# Values estimated by a neural network for real and hypothetical materials (not calculations)

crystal; space group; functional; electron effective mass [mₑ]
monoclinic Cs₃La₂O₆Y; C2/m, no. 12; ML-r²SCAN; 0.58
monoclinic Hg₂Mo₅O₁₆; P2/c, no. 13; ML-r²SCAN; 3.2
triclinic Cl₁₂CrInMoRb; P1̄, no. 2; ML-r2SCAN+U+rVV10; 7.5
tetragonal Ag₂Dy₂S₃Se; I4₁md, no. 109; ML-r²SCAN; 0.29
triclinic As₂O₁₀Sn₅; P1̄, no. 2; ML-r²SCAN; 1.13
monoclinic BaCeCl₅; C2/c, no. 15; ML-r2SCAN+rVV10; 43
monoclinic AlCl₆NS₂; P2₁/m, no. 11; ML-r²SCAN; 8.0
monoclinic BrCl₄K₅; C2/m, no. 12; ML-r2SCAN+rVV10; 0.45
trigonal TlAl(SO₄)₂ (aluminum thallium sulfate); P3̄m1, no. 164; ML-r²SCAN; 0.71
triclinic As₄KLi₆Na₄Rb; P1̄, no. 2; ML-r2SCAN+rVV10; 0.189
Ba2Ac4Mn2Te5S5; I4/mcm; ML-r2SCAN+rVV10; 0.76
orthorhombic Br₂FSe; Ibam, no. 72; ML-r2SCAN+rVV10; 1.17
tetragonal InMg₅NaP₄Rb₂Te₂; I4̄, no. 82; ML-r2SCAN+rVV10; 0.30
monoclinic C₈H₂₄Cl₂N₂Si₄; P2₁/c, no. 14; ML-r2SCAN+rVV10; 0.82
C18H14ClNO2; P-1; ML-r2SCAN+rVV10; 7.6
Al3CrGa2FeO10; P-1; ML-r2SCAN+U; 2.36
trigonal Ba₂CdO₂Te₂Zn; P3m1, no. 156; ML-r2SCAN+rVV10; 0.226
hexagonal yttrium sulfide fluoride; -; ML-r²SCAN; 0.65
monoclinic CsTb(C₂O₄)(ScO₄)·H₂O; P2₁/c, no. 14; ML-r2SCAN+rVV10; 8.8
rhombohedral AgF₄H₃; R3̄c, no. 167; ML-r²SCAN; 0.57
triclinic F₆K₂NaPu; P1̄, no. 2; ML-r²SCAN; 19.0
triclinic Fe₄Gd₃Ho₉O₂₄; P1̄, no. 2; ML-r2SCAN+rVV10; 18.6
orthorhombic O₈RuTe₂; Pnma, no. 62; ML-r²SCAN; 2.25
K9Na3CdBe5F24; R3; ML-r2SCAN+rVV10; 0.71
rhombohedral Al₂BeLa₂O₇; R3̄, no. 148; ML-r²SCAN; 1.41
BaIn2F8; C2/m; ML-r²SCAN; 0.51
monoclinic Br₂CaH₂; C2/m, no. 12; ML-r2SCAN+rVV10; 0.90
tetragonal AuCs₃I₂; P4/mmm, no. 123; ML-r2SCAN+rVV10; 0.52
monoclinic BaCoF₇Zn; P2₁/c, no. 14; ML-r2SCAN+U; 48
trigonal Ge₃O₄₀Se₁₀Ti₂; P31m, no. 157; ML-r2SCAN+rVV10; 1.52
S4H9F3Sn; P21/m; ML-r2SCAN+rVV10; 0.83
Cs4Zn2SnGe; Amm2; ML-r²SCAN; 0.71